Crystal	Symmetry	Method	Result
Li4ThSe4	C2	ML-r2SCAN and r2SCAN+rVV10	electronic permittivity 5.08
Na7Ca4I9O3	I222	ML-HSE06	electronic permittivity 3.36
ZnP2 (zinc diphosphide)	P42/mcm	ML-r2SCAN and r2SCAN+rVV10	electronic permittivity 8.8
HgBaTe2	R3m	ML-HSE06+D3	electronic permittivity 7.61
Hg3O(OH)4	P-3m1	ML-r2SCAN	electronic permittivity 4.26
Na2Be3Si3O10	Pm	ML-r2SCAN	electronic permittivity 2.45
In3SbSe2S	Cm	ML-r2SCAN	electronic permittivity by r2SCAN 8.3
MgTiNi2Sb2	I-42d	ML-r2SCAN	electronic permittivity 21.1
NdMn3V4O12	P-31c	ML-r2SCAN+U and HSE06	electronic permittivity 6.44
C12H11NO7	P-1	ML-HSE06, on the structure from r2SCAN+U	electronic permittivity 2.81
La2YTa2SbO12	C2/c	ML-HSEsol	electronic permittivity 3.95
Cs9Mn6NbAs2I6	P-1	ML-r2SCAN	electronic permittivity by r2SCAN 4.75
SbB2CO6	P-1	ML-r2SCAN	electronic permittivity by r2SCAN 3.53
Ca3(BO3)P	P63/mmc	ML-r2SCAN	electronic permittivity 4.46
Ho2MgZrS6	P21/c	ML-r2SCAN	electronic permittivity by r2SCAN 7.04
Ga2NiO4	P42/ncm	ML-r2SCAN	electronic permittivity 4.19
KCu2InF8	I422	ML-HSE06	electronic permittivity 2.23
YTaO4 (yttrium tantalate)	I41md	ML-r2SCAN	electronic permittivity 4.46
Ho2Sc4Ti3O15	P1	ML-r2SCAN	electronic permittivity by r2SCAN 4.82
Rb3CaMgAl2P11	Pnma	ML-r2SCAN	electronic permittivity by r2SCAN 5.80
Li5In5Si8Au2S8	P-1	ML-HSE06, on the structure from r2SCAN+rVV10	electronic permittivity in HSE06 8.7
RhIrCl6	C2	ML-r2SCAN	electronic permittivity by r2SCAN 5.09
Ca2OBr2	P21/m	ML-r2SCAN	electronic permittivity by r2SCAN 3.25
CaGa2N2	P63/mmc	ML-HSE06	electronic permittivity 6.86